Compound  Symmetry  System  Theory  Remark  Result
film of Cu2SiS3(010) on CdF2(111), fit 2  -  -  ML-r2SCAN+rVV10  this method failed a lab check  interface separation energy 0.9 J/m2
interface of BaSnO3 with La0.5Bi0.5Al0.25In0.75O3 (substrate: BaSnO3(001))  -  -  an ML model of a dielectric-dependent hybrid+SOC  this method failed a lab check  CBM of La0.5Bi0.5Al0.25In0.75O3 relative to BaSnO3 2.0 eV
Rb3VSe3S  Pnma  Rb on Se's site  ML-r2SCAN+rVV10 with HSE06 band edges  further charges may be stable  E(−/0) - E_VBM 2.1 eV
a-Si0.8Ta0.2O2.1–Si interface  -  -  ML-r2SCAN with hybrid band edges  a learned potential made the glass; this method failed a lab check  CBM of Si0.8Ta0.2O2.1 relative to Si 1.9 eV